ML-r2SCAN with HSE06 band edges gives N substituting for O in O8ScSe2V (P21/c) (remark: further charges may be stable) a transition level ε(0/-) measured from the VBM of 1.61 eV.

ML-DFT (r2SCAN) predicts that cesium potassium zinc oxide (CsKZnO2) (I-4m2) has a predicted electronic band gap of 2.47 eV.

ML-r2SCAN+U gives Gd2Na3O6Sb (C2/m) a conduction-band effective mass of 1.31 m0.

ML-PBE0 gives C24H26N2O2Si2 (P-1) (remark: without LO-TO splitting) a highest optical phonon frequency at Γ of 3169 cm⁻¹.

ML-hybrid DFT (HSE06) gives the (100) surface of silver zirconium sulfide (Ag2ZrS3) (C2/m) (from the bulk band edges) a valence band maximum below the vacuum level of 5.80 eV.

ML-r2SCAN+rVV10 predicts that calcium zirconium selenide (Ca2ZrSe4) (Pbam) has a compression modulus of 54 GPa.

ML-r2SCAN+U gives LaTaO4 (I41/amd) (remark: without LO-TO splitting) a highest optical phonon frequency at Γ of 875 cm⁻¹.

ML-DFT (r2SCAN) gives a LuSn gate electrode on a-HfSiO4 (remark: a learned potential made the glass; this method failed a lab check) an effective gate work function φm,eff of 3.74 eV.

ML-DFT (r2SCAN) gives amorphous Sn–Ge–Se (26 at.% Sn, 33 at.% Ge and 41 at.% Se) (remark: a learned potential made the glass) a DC dielectric constant of 30.7.

ML-r2SCAN on a learned potential's paths gives Nd migration by the vacancy mechanism in Nd3YMo2O12 (R32) (charge: 3, path: the easiest) a migration energy ΔEm of 2.26 eV.

ML-DFT (r2SCAN) gives the (001) surface of cadmium vanadium oxide (CdV2O6) (C2/m) a surface energy σ of 0.61 J m⁻².

ML-DFT (r2SCAN) predicts that Zn3P3N7 (P2/c) has a total (electronic + ionic) dielectric constant of 10.2.